Machine-learning estimates, not calculations

Q: What does surrogate HSE give for Zn on C's site next to a vacancy of Si in 3C-SiC (F-43m)?
A: The complex binding energy (neutral defects, positive if bound) is 4.14 eV.

Task: estimate the ML-HSE result for a defect pair of Mo at the Zr position and an O self-interstitial in monoclinic zirconium dioxide (P2₁/c, monoclinic).
Answer: complex binding energy ((Mo_Zr-Oᵢ)′′′ formed from Mo_Zr′ + Oᵢ′′, positive if bound) -0.24 eV

Q: What does ML-predicted HSE give for a defect pair of Mo at the Al position and Si at the Al position in sapphire (aluminum oxide)?
A: The complex binding energy (neutral defects, positive if bound) is 2.06 eV.

Q: What does surrogate HSE give for a defect pair of substitutional Ga and substitutional P in Si (silicon)?
A: The complex binding energy ((Ga_Si-P_Si)× formed from Ga_Si′ + P_Si•, positive if bound) is 0.78 eV.

Q: What does estimated HSE give for a defect pair of interstitial Co and interstitial Fe in monoclinic hafnia?
A: The complex binding energy ((Coᵢ-Feᵢ)•••• formed from Coᵢ•• + Feᵢ••, positive if bound) is -0.63 eV.

Task: estimate the ML-estimated HSE result for a defect pair of Na at the Si position and interstitial Be in α-quartz silicon dioxide.
Answer: complex binding energy ((Na_Si-Beᵢ)′′′ formed from Na_Si′′′ + Beᵢ×, positive if bound) 1.42 eV

Task: estimate the ML-estimated HSE result for As on Ga's site next to Cd on Ga's site in zinc-blende GaAs (F-43m).
Answer: complex binding energy (neutral defects, positive if bound) 1.19 eV

Q: What does ML-HSE give for a defect pair of substitutional Sn and interstitial Ni in C (carbon) (Fd3̄m, cubic)?
A: The complex binding energy ((Sn_C-Niᵢ)′ formed from Sn_C× + Niᵢ′, positive if bound) is 1.01 eV.

Q: What does estimated HSE give for a defect pair of As at the Si position and a vacancy on the Zr sublattice in ZrSiO₄ (zirconium orthosilicate) (I4₁/amd, tetragonal)?
A: The complex binding energy (neutral defects, positive if bound) is 4.28 eV.

Task: estimate the surrogate HSE result for a defect pair of Mo at the Ga position and interstitial Be in CuAu-I ordered GaInAs₂ (P4̄m2, tetragonal) (ordered alloy).
Answer: complex binding energy ((Mo_Ga-Beᵢ)•• formed from Mo_Ga× + Beᵢ••, positive if bound) 0.22 eV

Q: What does ML-predicted HSE give for a defect pair of C at the In position and interstitial H in bixbyite indium(III) oxide (Ia3̄, cubic)?
A: The complex binding energy ((C_In-Hᵢ)•• formed from C_In• + Hᵢ•, positive if bound) is 1.14 eV.

Q: What does ML-HSE give for a defect pair of Fe at the Ga position and a Ga self-interstitial in GaN (gallium(III) nitride)?
A: The complex binding energy (EF = Ev + Eg/2, positive if bound) is 2.03 eV.